Estimated by a model fitted to DFT

wurtzite BeO (space group P63mc), Li at a site normally held by Be with Ti at a site normally held by Be as its nearest neighbour by estimated HSE06 (remark: shallow levels aren't counted) → +1/0 level, VBM-referenced 4.6 eV
monoclinic HfO2 (space group P21/c), Li substituting for Hf paired with a Mn atom at an interstitial site by ML-HSE06 (remark: shallow levels aren't counted) → +1/0 charge-state transition energy above the VBM 1.92 eV
A-type La2O3, C on O's site next to P on La's site by ML-estimated HSE06 (remark: shallow levels aren't counted) → -2/-4 ionization level above the VBM 4.82 eV
tetragonal SrTiO3, Na at a site normally held by Sr adjacent to Hf at a site normally held by Sr by surrogate HSE06 → charge-conserving binding energy for Hf_Sr(+1) + Na_Sr(-1) → Hf_Sr–Na_Sr(0) -0.05 eV